Rough figures, taken from calculations and perturbed at random.

Property: hole barrier; system: PtZn on AlGaAs2(001) (remark: this method failed its lab check); approximate r²SCAN with HSE06 band edges value: about 0.4 eV.
With exchange and correlation described by approximate HSE, the transition level above valence band (-1/-2) for Al_Si-N_O in orthorhombic Si2N2O (Cmc2_1) is 3.14 eV.
Within the approximate PBE0 approximation, the transition level above valence band (+2/+1) for Al_B-B_N in h-BN takes the value 1.27 eV.
Based on approximate r²SCAN+rVV10, the unrelaxed work of separation for the TaS2/single-layer TiS3 contact is estimated at about 0.9 J/m².
If approximate r²SCAN (Ansatz, on a learned potential's structure, mesh ang: 24, spin orbit: True) is used for W Σ3(112) with substitutional Si at the compressed GB site, the resulting segregation energy per defect is -0.7 eV.
The predicted segregation energy (from the interior of In0.25Ga0.75As) for Zn in place of Ga or In at the interface of In0.25Ga0.75As on GaAs(001) (0.78×10¹⁴ per cm²), using approximate r²SCAN, is 0.01 eV.
Using approximate r²SCAN, we find that the segregation energy (from the interior of Si) for Mg in place of Ge or Si at the interface of Si0.5Ge0.5 on Si(001) (0.84×10¹⁴ per cm²) (remark: the alloy is an ordered stand-in) is about -0.51 eV.
For a system consisting of Ga_As-Ga_As in zincblende GaAs, the approximate HSE transition level below conduction band (+1/0) is 1.5 eV.
Approximate HSE binding energy (positive if they attract) (between neutral defects) for Mg on Ti's site next to interstitial H in rutile TiO2 (P42/mnm) (remark: sensitive to the host's soft mode): about 2.68 eV.
The approximate r²SCAN with HSE06 band edges prediction for the hole barrier of the GaN(000-1)–LaZn4 interface (remark: this method failed its lab check) is about 1.9 eV.
For the metastable transition level below conduction band (+3/+2) of S_O-v_O in beta-Ga2O3, approximate HSE yields 4.2 eV.
